ML-r2SCAN with HSE06's shift predicts that amorphous In₀.₆₅Zn₀.₁₄Si₀.₁₂W₀.₀₉O₁.₆₂₅ (remark: a learned potential made the glass; this method failed a lab check) has a predicted Tauc bandgap Eg of 3.03 eV.

ML-r2SCAN+rVV10 predicts that NiSi₃P₄(010) surface (Cm) (from the bulk band edges) has a VBM depth below vacuum of 4.88 eV.

ML-r2SCAN+rVV10 predicts that amorphous Si₀.₁₂Te₀.₆Se₀.₂₂S₀.₀₆ (remark: a learned potential made the glass) has a modulus of elasticity in tension of 16.5 GPa.

ML-r2SCAN+rVV10 predicts that amorphous Si56Ta22Cr22 oxide (remark: a learned potential made the glass) has a modulus of elasticity in tension of 65 GPa.

ML-r2SCAN+rVV10 predicts that Sr₃TeSe₂(011̄2) surface (P3̄m1) has a VBM depth below vacuum of 4.48 eV.

ML-r2SCAN+rVV10 predicts that amorphous Ba₀.₄₁Zr₀.₄Hf₀.₁₉O₁.₅₉ (remark: a learned potential made the glass) has a modulus of elasticity in tension of 74 GPa.

ML-r²SCAN gives MgAu3 (P63/mmc) a predicted E_gap of 0.00 eV.

ML-r²SCAN gives Pt₂CsSe₃ (P1̄) a high-frequency dielectric constant ε∞ of 8.2.

ML-r2SCAN with hybrid band edges predicts that amorphous Zr0.8Nd0.2O1.9 on Si (remark: a learned potential made the glass; this method failed a lab check; 4f levels left out) has a conduction-edge offset (Zr₀.₈Nd₀.₂O₁.₉ relative to Si) of 1.32 eV.

ML-r2SCAN with hybrid band edges gives a film of a-Hf₀.₉Ti₀.₁O₂ on GaN (remark: a learned potential made the glass; this method failed a lab check) a conduction-edge offset (Hf₀.₉Ti₀.₁O₂ relative to GaN) of 1.55 eV.

ML-r²SCAN gives Hf₂N₂Po (I4̄3m) a K0 of 131 GPa.

ML-r2SCAN+rVV10 gives the Ta (110)/1L-SnSe₂ junction an unrelaxed work of adhesion of 6.90 J/m².

ML-r²SCAN predicts that largely disordered CaOs/a-Al₂O₃ (remark: a learned potential made the glass) has an unrelaxed W_sep of 3.57 J/m².

ML-r2SCAN+rVV10 with HSE06 band edges predicts that a film of Tb₂O₂Te (103) (I4/mmm) on CsPbBr₃ (110) (Pm3̄m) (remark: 4f levels left out) has a valence band offset (Tb₂O₂Te relative to CsPbBr₃) of 0.36 eV.

ML-HSE06 + spin-orbit coupling predicts that AlSb/InₓAl₁₋ₓAs (x = 0.6875), pseudomorphic on Al₀.₀₆₂₅Ga₀.₉₃₇₅Sb(001) (remark: this method failed a lab check) has a conduction band offset (In₀.₆₈₇₅Al₀.₃₁₂₅As relative to AlSb) of -1.04 eV.

ML-r²SCAN gives CuIr₂B₂ (P3̄m1) a room-temperature resistivity of 13.6 μΩ·cm.

ML-r2SCAN+rVV10 gives amorphous Si–B–C–H (13 at.% Si, 70 at.% B, 11 at.% C and 6 at.% H, 2.652 g/cc) (remark: a learned potential made the glass) a formation energy E_f of 0.27 eV atom⁻¹.

ML-r²SCAN gives Mg₃Si/a-ZrO₂ (remark: a learned potential made the glass; this method failed a lab check) an effective work function of the metal on the dielectric of 3.49 eV.

ML-r²SCAN predicts that a TiPt₈ contact on β-Ga₂O₃ (010) has an interfacial energy γ of 1.36 J/m².

ML-HSE06 on a learned potential's paths predicts that Ca migration by the interstitial mechanism in CaZn2As2 (P-3m1) (charge: 3, path: the easiest) has a barrier height for migration of 1.02 eV.

ML-r2SCAN on a learned potential's paths gives migration of the O vacancy in Be₃RaO₄ (P6̄2c) (ion charge: -2, path: the easiest) a barrier height for migration of 1.07 eV.

ML-r2SCAN+rVV10 predicts that BeCd15Bi3H18O21F17 (P-1) has a K0 of 72 GPa.

an ML model of a dielectric-dependent hybrid + spin-orbit coupling predicts that KTaO₃/SrZrₓHf₁₋ₓO₃ (x = 0.5), pseudomorphic on BiInO₃(001) (remark: this method failed a lab check) has a valence band offset (KTaO₃ relative to SrZr₀.₅Hf₀.₅O₃) of 0.49 eV.

ML-r²SCAN predicts that HgSnTlLiTe₄ (I4̄2m) (temperature: 300) has a κL (avg., isotopically pure, 300 K, r2SCAN-BTE) of 0.34 W/(m K).

ML-r²SCAN gives Hg₂Pt₃Ru₂ZrHf₂LiGe (Imm2) a G of 56 GPa.

ML-r2SCAN+rVV10 gives the CuSe₂ (010) (Pnnm)/AlF₃ (112̄0) (R3̄c) interface (remark: this method failed a lab check) a work of separation of 0.28 J/m².

ML-r2SCAN+rVV10 with HSE06 band edges gives Al vacancy in MnAl12AsP5C5 (Cm) (remark: further charges may be stable) a (+/0) thermodynamic transition level above the valence band edge of 0.50 eV.

ML-HSE predicts that Ag2ZnSiS4 (Pc) has a high-frequency dielectric constant ε∞ of 5.40.

ML-r²SCAN gives Ca₈Mg₁₇As₆Rh₂ (P6̄m2) a predicted E_gap of 0.00 eV.

ML-r2SCAN+rVV10 with HSE06 band edges predicts that Sb (0001)/B₂O₃ (011̄1) (trigonal boria structure) has an n-type SBH of 3.17 eV.

ML-r2SCAN+rVV10 with HSE06 band edges gives Pt(111) on SnO2(110) (rutile structure) an n-type SBH of 0.34 eV.

ML-r2SCAN+rVV10 predicts that ScSiTe₃ (P3̄1m) (absolute temperature 300 K) has a phonon thermal conductivity of the isotopically pure crystal of 5.1 W/(m K).